Machine-learning estimates, not calculations

With surrogate HSE06 hybrid DFT, we obtain for Va_{C}-mediated N_{C} diffusion in 4H-SiC (charge state +1) a migration barrier of 4.1 eV. With ML-estimated HSE06 hybrid DFT, we obtain for Si interstitial migration in tetragonal SnO (charge state 0) a migration barrier of 0.95 eV. With ML-predicted r2SCAN meta-GGA, we obtain for S migration by the vacancy mechanism in BeO (P63mc) (wurtzite, on O's site, paired with a vacancy of O, charge +2) a migration barrier of 2.9 eV. Calculations on N migration by the vacancy mechanism in NiSi (Pnma) (orthorhombic, on Ni's site, paired with a vacancy of Ni) with ML-predicted r2SCAN meta-GGA yield a migration barrier of 2.2 eV. With ML-predicted HSE06 hybrid DFT, we obtain for S interstitial migration in zinc-blende GaSb (charge state +2) a migration barrier of 1.06 eV. Calculations on Va_{N}-mediated Cl_{N} diffusion in wurtzite GaN (charge state +3) with estimated r2SCAN meta-GGA yield a migration barrier of 3.93 eV. With ML-estimated r2SCAN meta-GGA, we obtain for La interstitial migration in zinc-blende ZnTe (charge state +3) a migration barrier of 1.28 eV. Calculations on Va_{Ga}-mediated Sr_{Ga} diffusion in β-Ga2O3 (charge state -4) with estimated r2SCAN meta-GGA yield a migration barrier of 2.39 eV. With estimated r2SCAN meta-GGA, we obtain for C migration by the vacancy mechanism in ZrSiO4 (I41/amd) (zircon-type, on O's site, paired with a vacancy of O, charge 0) a migration barrier of 2.26 eV. Calculations on Va_{Al}-mediated As_{Al} diffusion in corundum Al2O3 (charge state -1) with surrogate HSE06 hybrid DFT yield a migration barrier of 2.59 eV. With ML-r2SCAN meta-GGA, we obtain for Zn interstitial migration in diamond-cubic C (charge state +1) a migration barrier of 0.93 eV. Calculations on As migration by the vacancy mechanism in TiO2 (I41/amd) (anatase, on Ti's site, paired with a vacancy of Ti, charge -3) with ML-estimated r2SCAN meta-GGA yield a migration barrier of 2.57 eV. Calculations on N interstitial migration in zinc-blende BAs (charge state 0) with ML-r2SCAN meta-GGA yield a migration barrier of 1.53 eV. Calculations on Va_{Zr}-mediated Be_{Zr} diffusion in tetragonal ZrO2 (charge state -6) with ML-predicted HSE06 hybrid DFT yield a migration barrier of 2.23 eV. With estimated HSE06 hybrid DFT, we obtain for Va_{In}-mediated Sr_{In} diffusion in bixbyite In2O3 (charge state -4) a migration barrier of 2.31 eV. Calculations on La interstitial migration in diamond-cubic Si (charge state +1) with ML-r2SCAN meta-GGA yield a migration barrier of 1.64 eV. Calculations on Va_{Hf}-mediated Cd_{Hf} diffusion in monoclinic HfO2 (charge state -6) with ML-r2SCAN meta-GGA yield a migration barrier of 2.32 eV. Calculations on Va_{Ge}-mediated O_{Ge} diffusion in diamond-cubic Ge (charge state -1) with surrogate HSE06 hybrid DFT yield a migration barrier of 1.33 eV. Calculations on La interstitial migration in rutile GeO2 (charge state +3) with ML-estimated r2SCAN meta-GGA yield a migration barrier of 1.86 eV. With ML-r2SCAN meta-GGA, we obtain for Sb migration by the vacancy mechanism in Pt (Fm-3m) (fcc, on Pt's site, paired with a vacancy of Pt) a migration barrier of 1.18 eV. With ML-predicted r2SCAN meta-GGA, we obtain for vanadium interstitial migration in bixbyite Sc2O3 (charge state +3) a migration barrier of 1.91 eV. Calculations on Br migration by the vacancy mechanism in YF3 (Pnma) (orthorhombic, on F's site, paired with a vacancy of F, charge -1) with ML-estimated r2SCAN meta-GGA yield a migration barrier of 1.95 eV. With estimated HSE06 hybrid DFT, we obtain for Mo interstitial migration in fluorite-type CaF2 (charge state +2) a migration barrier of 2.14 eV. With ML-predicted r2SCAN meta-GGA, we obtain for Va_{Ta}-mediated S_{Ta} diffusion in bcc Ta a migration barrier of 1.09 eV.